Values estimated by a neural network for possibly hypothetical materials (not calculations).

* ordered Si₀.₈₇₅Ge₀.₁₂₅Rh₃N(201̄) surface (space group C2/c): ML-r²SCAN surface energy 1.65 J/m^2
* SrMg₇Sc₂ZnN₈ (space group P1̄): ML-DD-RSH-CAM with spin-orbit coupling predicted E_gap 3.33 eV
* BaCr2(V2O7)2 (space group P-1), (010) surface, from the bulk band edges: ML-HSE valence band maximum below the vacuum level 7.68 eV
* MgPd₃Si₂(001) surface (space group Imm2): ML-r²SCAN surface energy 1.22 J/m^2
* CdTe (110) covered by Ti₃Ga: ML-r²SCAN interface energy E_int 0.57 J/m^2
* Sr₂YSbO₆ (space group P2₁/c), Ti at the Sb position (Ti_Sb): ML-HSE (remark: further charges may be stable) (+1/0) CTL above the VBM 0.95 eV
* junction between BaₓSr₁₋ₓZrO₃ (x = 0.5) and Sr₀.₅Pb₀.₅Sn₀.₇₅Ge₀.₂₅O₃, pseudomorphic on Ba₀.₅Pb₀.₅Hf₀.₇₅Sn₀.₂₅O₃(001): an ML model of a dielectric-dependent hybrid + spin-orbit coupling (remark: this method failed a lab check) VBM of Ba₀.₅Sr₀.₅ZrO₃ relative to Sr₀.₅Pb₀.₅Sn₀.₇₅Ge₀.₂₅O₃ -0.78 eV
* BN (boron nitride) (space group P6₃mc), neutral vacancy on the N sublattice (V_N), in the nitrogen-rich limit: ML-r²SCAN formation enthalpy 8.50 eV
* thallium in copper at 750 K: ML-r²SCAN Gibbs free energy of grain boundary segregation -0.73 eV
* CaFeSeO₄ (space group P4/mmm): ML-r2SCAN+U E_form -1.79 eV atom⁻¹
* V₂Ru (space group P3̄1m), neutral vacancy on the vanadium sublattice (v_V), in the vanadium-rich limit: ML-r²SCAN formation enthalpy 3.06 eV
* LuHfOsB2 (space group P4/mbm), (301) surface: an ML model of the study of adsorption in HSE06 (starting from r2SCAN's structures) hybrid-DFT (HSE06) adsorption energy for *H -1.35 eV
* CaAsF₇ (space group P2₁/m): ML-HSE optical dielectric constant 2.06
* Y₂ScZr₃N₆(001) surface (space group C2/m): ML-r²SCAN surface energy 2.21 J/m^2
* HgBi₁₂Te₁₆S₆ (space group Cm): ML-r2SCAN+rVV10 (remark: without LO-TO splitting) highest Γ-point phonon frequency 271 cm⁻¹
* Ge (111) covered by PdSb₂: ML-r2SCAN with HSE06 band edges (remark: this method failed a lab check) Φ_Bn 0.70 eV